Estimated by a model fitted to DFT

According to surrogate r²SCAN+rVV10, a Li2AgSb(110) (F-43m)/zinc aluminate (110) (Fd-3m) stack has a separation work of 1.3 J m⁻².
According to surrogate r²SCAN+rVV10, an iridium oxide (101) (P4_2/mnm)/BaNbO3(110) (Pm-3m) stack has a separation work of 2.42 J m⁻².
According to surrogate r²SCAN+rVV10, a TiAlN2(001) (P4/mmm) [rock salt (100)]/PtAl(110) (P2_13) stack has a separation work of 2.5 J m⁻².
At the surrogate r²SCAN+rVV10 level, a Ti3AlN(110) (Pm-3m)/beryllium telluride (110) (F-43m) stack (remark: this method failed a lab check: work of separation) shows a separation work of 2.11 J m⁻².
At the surrogate r²SCAN+rVV10 level, a nickel germanide (101) (Pnma)/scandium monosulfide (100) (Fm-3m) stack shows a separation work of 1.63 J m⁻².
At the surrogate r²SCAN+rVV10 level, I4/mmm NbGa3(001) on Pnma SrRuO3(100) shows a separation work of 2.49 J m⁻².
According to surrogate r²SCAN+rVV10, CoAl(110) on Al2O3(100) (β-gallia structure) (remark: this method failed a lab check: a work of adhesion's change between two substrates) has an ideal work of separation (W_sep) of 0.5 J m⁻².
According to surrogate r²SCAN+rVV10, the CuPd(110)/diniobium carbide (01−12) interface (remark: this method has passed no lab check, and failed one on pairs that react) has an ideal work of separation (W_sep) of 3.82 J m⁻².